Provenance: each value below was estimated by a machine-learned model emulating the named method, and none was calculated or measured. Some random noise has been added.

For Mo(110) deposited over H at 0.33 monolayer coverage on Fe2P-type Pd2Si(10-11) (remark: this method has passed no lab check, and failed one on pairs that react), the film-substrate work of separation (including relaxation, with the impurity remaining on the surface where it is more stable) expected from estimated r2SCAN+rVV10 is about 3.04 J/m2.
Question: For rutile TiO2 in which a vacant O site has captured a single Li interstitial, what is the neutral-pair binding energy (positive when the pair is more stable than its separate neutral parts) in estimated HSE06? Answer: 0.59 eV.
Property: interfacial work of separation (both surfaces relaxed, impurity retained by the one that binds it more strongly); system: the Ni(111)/LaOBr(001) (matlockite structure) interface after the addition of B at 11.6 atoms per nm² (remark: this method failed a lab check: a work of adhesion's change between two substrates); estimated r2SCAN+rVV10 value: about 0.45 J/m2.
Result for the Mo/Ge(001) heterointerface hosting an extra vanadium atom between lattice sites (remark: an idealized interface), estimated r2SCAN level, energy of segregation (dopant at the optimal interface site minus dopant in the semiconductor): -2.9 eV.
The estimated r2SCAN+rVV10 prediction for the relaxed adhesion energy (work per area to split the interface, minimized over which surface keeps the impurity) of Pd(001)/delafossite-type PdCoO2(01-12) with S at an areal density of 11.6 nm^-2 between film and substrate (remark: this method has passed no lab check, and failed one on pairs that react) is 1.2 J/m².
In the case of substitutional S on the O site next to one P atom in place of a host O atom in GeO2 (P42/mnm), the pair dissociation energy (energy needed to split the neutral pair into isolated neutral defects) from estimated HSE06 is 0.8 eV.
Estimated r2SCAN predicts the work of separation after relaxation for Sb(0001) deposited over a sheet density of 1.0e15 H atoms per cm² on monazite-type LaPO4(010) (remark: not checked against measurements) to be about 0.1 J/m2.
